Neural-network predictions for materials that may not exist.

When the junction between ZnO and AlGaN (25% Al), pseudomorphic on GaN(0001) is calculated with ML-HSE06 + SOC (remark: this method failed a lab check), the CBM of Al<sub>0.25</sub>Ga<sub>0.75</sub>N relative to ZnO is 0.65 eV. When the junction between In<sub>0.0625</sub>Al<sub>0.75</sub>Ga<sub>0.1875</sub>N and In<sub>0.0625</sub>Al<sub>0.375</sub>Ga<sub>0.5625</sub>N, pseudomorphic on Mg<sub>0.0625</sub>Zn<sub>0.9375</sub>O(0001) is calculated with ML-HSE06 + SOC (remark: this method failed a lab check), the CBM of In<sub>0.0625</sub>Al<sub>0.375</sub>Ga<sub>0.5625</sub>N relative to In<sub>0.0625</sub>Al<sub>0.75</sub>Ga<sub>0.1875</sub>N is -0.44 eV. When the junction between Al<sub>0.5625</sub>Ga<sub>0.4375</sub>As<sub>0.5625</sub>P<sub>0.4375</sub> and GaAs, pseudomorphic on In<sub>0.25</sub>Ga<sub>0.75</sub>As(110) is calculated with ML-HSE06 + SOC (remark: this method failed a lab check), the CBM of GaAs relative to Al<sub>0.5625</sub>Ga<sub>0.4375</sub>As<sub>0.5625</sub>P<sub>0.4375</sub> is -0.38 eV. When the junction between MgS and InAlP (12.5% In), pseudomorphic on In<sub>0.125</sub>Al<sub>0.875</sub>P(001) is calculated with ML-HSE06 + SOC (remark: this method failed a lab check), the CBM of In<sub>0.125</sub>Al<sub>0.875</sub>P relative to MgS is -0.47 eV. We ran ML-HSE06 + SOC on the junction between GaAsP (18.75% P) and HgZnTe (25% Hg), pseudomorphic on GaAs(001) (remark: this method failed a lab check) and found that its CBM of Hg<sub>0.25</sub>Zn<sub>0.75</sub>Te relative to GaAs<sub>0.8125</sub>P<sub>0.1875</sub> is 0.20 eV. We ran ML-HSE06 + SOC on ZnTe/InP on Ge(110) (remark: this method failed a lab check) and found that its CBM of InP relative to ZnTe is -0.64 eV. We ran ML-HSE06 + SOC on the junction between InGaSb (6.25% In) and HgZnTe (37.5% Hg), pseudomorphic on InP(001) (remark: this method failed a lab check) and found that its CBM of Hg<sub>0.375</sub>Zn<sub>0.625</sub>Te relative to In<sub>0.0625</sub>Ga<sub>0.9375</sub>Sb is -0.06 eV. When the junction between InAlP (81.25% In) and In<sub>0.375</sub>Ga<sub>0.625</sub>As<sub>0.9375</sub>P<sub>0.0625</sub>, pseudomorphic on GaSb(001) is calculated with ML-HSE06 + SOC (remark: this method failed a lab check), the CBM of In<sub>0.375</sub>Ga<sub>0.625</sub>As<sub>0.9375</sub>P<sub>0.0625</sub> relative to In<sub>0.8125</sub>Al<sub>0.1875</sub>P is -0.56 eV. When the junction between ZnSeTe (68.75% Te) and InAlP (18.75% In), pseudomorphic on Zn<sub>0.25</sub>Cd<sub>0.75</sub>Se(001) is calculated with ML-HSE06 + SOC (remark: this method failed a lab check), the CBM of In<sub>0.1875</sub>Al<sub>0.8125</sub>P relative to ZnSe<sub>0.3125</sub>Te<sub>0.6875</sub> is -0.48 eV. We ran ML-HSE06 + SOC on the junction between CdSSe (37.5% Se) and ZnSTe (62.5% Te), pseudomorphic on InP(001) (remark: this method failed a lab check) and found that its CBM of ZnS<sub>0.375</sub>Te<sub>0.625</sub> relative to CdS<sub>0.625</sub>Se<sub>0.375</sub> is 0.99 eV. When the junction between InGaP (81.25% In) and InGaAs (62.5% In), pseudomorphic on InAs(110) is calculated with ML-HSE06 + SOC (remark: this method failed a lab check), the CBM of In<sub>0.625</sub>Ga<sub>0.375</sub>As relative to In<sub>0.8125</sub>Ga<sub>0.1875</sub>P is -0.32 eV. When the junction between GaSb and Zn<sub>0.9375</sub>Cd<sub>0.0625</sub>Se<sub>0.4375</sub>Te<sub>0.5625</sub>, pseudomorphic on ZnTe(001) is calculated with ML-HSE06 + SOC (remark: this method failed a lab check), the CBM of Zn<sub>0.9375</sub>Cd<sub>0.0625</sub>Se<sub>0.4375</sub>Te<sub>0.5625</sub> relative to GaSb is 0.10 eV. When In0.3125Ga0.6875As0.4375P0.5625/GaAs0.8125P0.1875 on GaAs(001) is calculated with ML-HSE06 + SOC (remark: this method failed a lab check), the CBM of GaAs<sub>0.8125</sub>P<sub>0.1875</sub> relative to In<sub>0.3125</sub>Ga<sub>0.6875</sub>As<sub>0.4375</sub>P<sub>0.5625</sub> is 0.08 eV. When the junction between GaP and ZnSTe (43.75% Te), pseudomorphic on GaAs(001) is calculated with ML-HSE06 + SOC (remark: this method failed a lab check), the CBM of ZnS<sub>0.5625</sub>Te<sub>0.4375</sub> relative to GaP is 0.35 eV. We ran ML-HSE06 + SOC on the junction between Ge and HgZnS (31.25% Hg), pseudomorphic on ZnS<sub>0.375</sub>Te<sub>0.625</sub>(110) (remark: this method failed a lab check) and found that its CBM of Hg<sub>0.3125</sub>Zn<sub>0.6875</sub>S relative to Ge is -0.13 eV. When the junction between In<sub>0.5625</sub>Ga<sub>0.4375</sub>As<sub>0.9375</sub>P<sub>0.0625</sub> and Cd<sub>0.4375</sub>Mg<sub>0.5625</sub>S<sub>0.375</sub>Se<sub>0.625</sub>, pseudomorphic on InP(001) is calculated with ML-HSE06 + SOC (remark: this method failed a lab check), the CBM of Cd<sub>0.4375</sub>Mg<sub>0.5625</sub>S<sub>0.375</sub>Se<sub>0.625</sub> relative to In<sub>0.5625</sub>Ga<sub>0.4375</sub>As<sub>0.9375</sub>P<sub>0.0625</sub> is 0.55 eV.